InAs₀.₃₁₂₅P₀.₆₈₇₅/In₀.₂₅Ga₀.₇₅As₀.₆₂₅Sb₀.₃₇₅ heterojunction, coherently strained to (110)-oriented InP by ML-HSE06 + spin-orbit coupling (remark: this method failed a lab check) -> conduction band offset of In₀.₂₅Ga₀.₇₅As₀.₆₂₅Sb₀.₃₇₅ with respect to InAs₀.₃₁₂₅P₀.₆₈₇₅ 0.08 eV
InAs/In₀.₀₆₂₅Al₀.₉₃₇₅As heterojunction, coherently strained to (001)-oriented In₀.₀₆₂₅Al₀.₉₃₇₅As by ML-HSE06 + spin-orbit coupling (remark: this method failed a lab check) -> conduction band offset of In₀.₀₆₂₅Al₀.₉₃₇₅As with respect to InAs 0.83 eV
Sn/Si₀.₆₈₇₅Ge₀.₃₁₂₅ heterojunction, coherently strained to (110)-oriented Ge by ML-HSE06 + spin-orbit coupling (remark: this method failed a lab check) -> conduction band offset of Si₀.₆₈₇₅Ge₀.₃₁₂₅ with respect to Sn -0.03 eV
Al₀.₂₅Ga₀.₇₅As₀.₅Sb₀.₅/MgS₀.₁₂₅Se₀.₈₇₅ heterojunction, coherently strained to (001)-oriented GaAs by ML-HSE06 + spin-orbit coupling (remark: this method failed a lab check) -> conduction band offset of MgS₀.₁₂₅Se₀.₈₇₅ with respect to Al₀.₂₅Ga₀.₇₅As₀.₅Sb₀.₅ -0.01 eV
Zn₀.₅Cd₀.₅Se/In₀.₆₈₇₅Ga₀.₃₁₂₅As heterojunction, coherently strained to (001)-oriented InAs by ML-HSE06 + spin-orbit coupling (remark: this method failed a lab check) -> conduction band offset of In₀.₆₈₇₅Ga₀.₃₁₂₅As with respect to Zn₀.₅Cd₀.₅Se -0.48 eV
Si0.21875Ge0.78125/Si0.9375Ge0.0625 on Si0.9375Ge0.0625(110) by ML-HSE06 + spin-orbit coupling (remark: this method failed a lab check) -> conduction band offset of Si₀.₉₃₇₅Ge₀.₀₆₂₅ with respect to Si₀.₂₁₈₇₅Ge₀.₇₈₁₂₅ -0.13 eV
Hg₀.₅Zn₀.₅S₀.₀₆₂₅Se₀.₉₃₇₅/AlAs₀.₅₆₂₅Sb₀.₄₃₇₅ heterojunction, coherently strained to (001)-oriented In₀.₃₁₂₅Ga₀.₆₈₇₅As by ML-HSE06 + spin-orbit coupling (remark: this method failed a lab check) -> conduction band offset of AlAs₀.₅₆₂₅Sb₀.₄₃₇₅ with respect to Hg₀.₅Zn₀.₅S₀.₀₆₂₅Se₀.₉₃₇₅ 1.16 eV
In0.1875Ga0.8125As0.1875P0.8125/In0.375Ga0.625P on GaP(001) by ML-HSE06 + spin-orbit coupling (remark: this method failed a lab check) -> conduction band offset of In₀.₃₇₅Ga₀.₆₂₅P with respect to In₀.₁₈₇₅Ga₀.₈₁₂₅As₀.₁₈₇₅P₀.₈₁₂₅ -0.05 eV
In₀.₀₆₂₅Al₀.₅Ga₀.₄₃₇₅N/Al₀.₆₂₅Ga₀.₃₇₅N heterojunction, coherently strained to (101̄0)-oriented Al₀.₇₅Ga₀.₂₅N by ML-HSE06 + spin-orbit coupling (remark: this method failed a lab check) -> conduction band offset of Al₀.₆₂₅Ga₀.₃₇₅N with respect to In₀.₀₆₂₅Al₀.₅Ga₀.₄₃₇₅N 0.38 eV
In₀.₂₅Al₀.₁₈₇₅Ga₀.₅₆₂₅N/Cd₀.₀₆₂₅Zn₀.₉₃₇₅O heterojunction, coherently strained to (0001)-oriented ZnO by ML-HSE06 + spin-orbit coupling (remark: this method failed a lab check) -> conduction band offset of Cd₀.₀₆₂₅Zn₀.₉₃₇₅O with respect to In₀.₂₅Al₀.₁₈₇₅Ga₀.₅₆₂₅N -0.11 eV
ZnO/In0.25Al0.125Ga0.625N on GaN(10−10) by ML-HSE06 + spin-orbit coupling (remark: this method failed a lab check) -> conduction band offset of In₀.₂₅Al₀.₁₂₅Ga₀.₆₂₅N with respect to ZnO -0.12 eV
In₀.₇₅Al₀.₂₅Sb/InAs₀.₆₈₇₅P₀.₃₁₂₅ heterojunction, coherently strained to (001)-oriented GaSb by ML-HSE06 + spin-orbit coupling (remark: this method failed a lab check) -> conduction band offset of InAs₀.₆₈₇₅P₀.₃₁₂₅ with respect to In₀.₇₅Al₀.₂₅Sb -0.90 eV
InAs₀.₃₁₂₅P₀.₆₈₇₅/In₀.₃₁₂₅Al₀.₆₈₇₅As₀.₂₅Sb₀.₇₅ heterojunction, coherently strained to (001)-oriented In₀.₇₅Ga₀.₂₅As by ML-HSE06 + spin-orbit coupling (remark: this method failed a lab check) -> conduction band offset of In₀.₃₁₂₅Al₀.₆₈₇₅As₀.₂₅Sb₀.₇₅ with respect to InAs₀.₃₁₂₅P₀.₆₈₇₅ 0.94 eV
In₀.₉₃₇₅Al₀.₀₆₂₅As₀.₁₈₇₅P₀.₈₁₂₅/Hg₀.₀₆₂₅Mg₀.₉₃₇₅S₀.₅₆₂₅Te₀.₄₃₇₅ heterojunction, coherently strained to (001)-oriented GaAs by ML-HSE06 + spin-orbit coupling (remark: this method failed a lab check) -> conduction band offset of Hg₀.₀₆₂₅Mg₀.₉₃₇₅S₀.₅₆₂₅Te₀.₄₃₇₅ with respect to In₀.₉₃₇₅Al₀.₀₆₂₅As₀.₁₈₇₅P₀.₈₁₂₅ 0.53 eV
ZnSe₀.₉₃₇₅Te₀.₀₆₂₅/In₀.₃₁₂₅Al₀.₆₈₇₅As₀.₀₆₂₅P₀.₉₃₇₅ heterojunction, coherently strained to (001)-oriented GaP by ML-HSE06 + spin-orbit coupling (remark: this method failed a lab check) -> conduction band offset of In₀.₃₁₂₅Al₀.₆₈₇₅As₀.₀₆₂₅P₀.₉₃₇₅ with respect to ZnSe₀.₉₃₇₅Te₀.₀₆₂₅ -0.27 eV
GaSb/Hg₀.₂₅Mg₀.₇₅Se heterojunction, coherently strained to (001)-oriented Hg₀.₂₅Mg₀.₇₅Se by ML-HSE06 + spin-orbit coupling (remark: this method failed a lab check) -> conduction band offset of Hg₀.₂₅Mg₀.₇₅Se with respect to GaSb -0.46 eV
In₀.₂₅Al₀.₆₂₅Ga₀.₁₂₅N/AlN heterojunction, coherently strained to (0001)-oriented AlN by ML-HSE06 + spin-orbit coupling (remark: this method failed a lab check) -> conduction band offset of AlN with respect to In₀.₂₅Al₀.₆₂₅Ga₀.₁₂₅N 1.55 eV
In₀.₆₈₇₅Al₀.₁₈₇₅Ga₀.₁₂₅P/Ge₀.₉₆₈₇₅Sn₀.₀₃₁₂₅ heterojunction, coherently strained to (001)-oriented AlP₀.₇₅Sb₀.₂₅ by ML-HSE06 + spin-orbit coupling (remark: this method failed a lab check) -> conduction band offset of Ge₀.₉₆₈₇₅Sn₀.₀₃₁₂₅ with respect to In₀.₆₈₇₅Al₀.₁₈₇₅Ga₀.₁₂₅P -0.20 eV
AlAs₀.₅₆₂₅Sb₀.₄₃₇₅/In₀.₃₁₂₅Al₀.₃₁₂₅Ga₀.₃₇₅Sb heterojunction, coherently strained to (001)-oriented InP₀.₆₈₇₅Sb₀.₃₁₂₅ by ML-HSE06 + spin-orbit coupling (remark: this method failed a lab check) -> conduction band offset of In₀.₃₁₂₅Al₀.₃₁₂₅Ga₀.₃₇₅Sb with respect to AlAs₀.₅₆₂₅Sb₀.₄₃₇₅ 0.19 eV
In0.5Al0.125Ga0.375As/InP on In0.5Al0.25Ga0.25As0.3125P0.6875(001) by ML-HSE06 + spin-orbit coupling (remark: this method failed a lab check) -> conduction band offset of InP with respect to In₀.₅Al₀.₁₂₅Ga₀.₃₇₅As 0.12 eV
InAs₀.₄₃₇₅P₀.₅₆₂₅/In₀.₆₂₅Al₀.₃₇₅As₀.₂₅P₀.₇₅ heterojunction, coherently strained to (001)-oriented InP by ML-HSE06 + spin-orbit coupling (remark: this method failed a lab check) -> conduction band offset of In₀.₆₂₅Al₀.₃₇₅As₀.₂₅P₀.₇₅ with respect to InAs₀.₄₃₇₅P₀.₅₆₂₅ 0.59 eV
AlAs₀.₈₁₂₅P₀.₁₈₇₅/Hg₀.₆₈₇₅Zn₀.₃₁₂₅S₀.₇₅Se₀.₂₅ heterojunction, coherently strained to (110)-oriented Ge by ML-HSE06 + spin-orbit coupling (remark: this method failed a lab check) -> conduction band offset of Hg₀.₆₈₇₅Zn₀.₃₁₂₅S₀.₇₅Se₀.₂₅ with respect to AlAs₀.₈₁₂₅P₀.₁₈₇₅ -1.20 eV
Si₀.₁₈₇₅Ge₀.₈₁₂₅/Zn₀.₀₆₂₅Mg₀.₉₃₇₅S heterojunction, coherently strained to (110)-oriented Ge by ML-HSE06 + spin-orbit coupling (remark: this method failed a lab check) -> conduction band offset of Zn₀.₀₆₂₅Mg₀.₉₃₇₅S with respect to Si₀.₁₈₇₅Ge₀.₈₁₂₅ 0.45 eV
InAs/In₀.₁₈₇₅Al₀.₀₆₂₅Ga₀.₇₅As heterojunction, coherently strained to (001)-oriented InAs by ML-HSE06 + spin-orbit coupling (remark: this method failed a lab check) -> conduction band offset of In₀.₁₈₇₅Al₀.₀₆₂₅Ga₀.₇₅As with respect to InAs 0.19 eV
Al₀.₅₆₂₅Ga₀.₄₃₇₅As₀.₅Sb₀.₅/In₀.₆₂₅Ga₀.₃₇₅As₀.₆₂₅Sb₀.₃₇₅ heterojunction, coherently strained to (110)-oriented GaSb by ML-HSE06 + spin-orbit coupling (remark: this method failed a lab check) -> conduction band offset of In₀.₆₂₅Ga₀.₃₇₅As₀.₆₂₅Sb₀.₃₇₅ with respect to Al₀.₅₆₂₅Ga₀.₄₃₇₅As₀.₅Sb₀.₅ -0.65 eV
Zn₀.₃₁₂₅Cd₀.₆₈₇₅Se/Zn₀.₄₃₇₅Cd₀.₅₆₂₅Se heterojunction, coherently strained to (001)-oriented InP by ML-HSE06 + spin-orbit coupling (remark: this method failed a lab check) -> conduction band offset of Zn₀.₄₃₇₅Cd₀.₅₆₂₅Se with respect to Zn₀.₃₁₂₅Cd₀.₆₈₇₅Se 0.10 eV
In₀.₃₇₅Al₀.₆₂₅P₀.₉₃₇₅Sb₀.₀₆₂₅/InP heterojunction, coherently strained to (001)-oriented In₀.₇₅Al₀.₂₅P by ML-HSE06 + spin-orbit coupling (remark: this method failed a lab check) -> conduction band offset of InP with respect to In₀.₃₇₅Al₀.₆₂₅P₀.₉₃₇₅Sb₀.₀₆₂₅ -0.27 eV
Ge/In₀.₈₇₅Ga₀.₁₂₅P heterojunction, coherently strained to (001)-oriented GaAs by ML-HSE06 + spin-orbit coupling (remark: this method failed a lab check) -> conduction band offset of In₀.₈₇₅Ga₀.₁₂₅P with respect to Ge -0.06 eV
Si0.96875Ge0.03125/Ge on Ge(001) by ML-HSE06 + spin-orbit coupling (remark: this method failed a lab check) -> conduction band offset of Ge with respect to Si₀.₉₆₈₇₅Ge₀.₀₃₁₂₅ 0.75 eV
Hg₀.₃₁₂₅Zn₀.₄₃₇₅Cd₀.₂₅S/GaAs heterojunction, coherently strained to (001)-oriented Al₀.₉₃₇₅Ga₀.₀₆₂₅As by ML-HSE06 + spin-orbit coupling (remark: this method failed a lab check) -> conduction band offset of GaAs with respect to Hg₀.₃₁₂₅Zn₀.₄₃₇₅Cd₀.₂₅S 0.59 eV
Al0.0625Ga0.9375As0.5625Sb0.4375/In0.375Ga0.625As on InP(001) by ML-HSE06 + spin-orbit coupling (remark: this method failed a lab check) -> conduction band offset of In₀.₃₇₅Ga₀.₆₂₅As with respect to Al₀.₀₆₂₅Ga₀.₉₃₇₅As₀.₅₆₂₅Sb₀.₄₃₇₅ -0.45 eV
GaAs/Al₀.₉₃₇₅Ga₀.₀₆₂₅As₀.₃₇₅P₀.₆₂₅ heterojunction, coherently strained to (110)-oriented Al₀.₉₃₇₅Ga₀.₀₆₂₅P by ML-HSE06 + spin-orbit coupling (remark: this method failed a lab check) -> conduction band offset of Al₀.₉₃₇₅Ga₀.₀₆₂₅As₀.₃₇₅P₀.₆₂₅ with respect to GaAs -0.36 eV